Estimated by a model fitted to DFT

Within ML-estimated r²SCAN+rVV10, Cmcm SrSn(001) on P42/mnm SnO2(110) (remark: this method failed a lab check: work of separation) is found to have an ideal work of separation (W_sep) of 1.5 J m-2.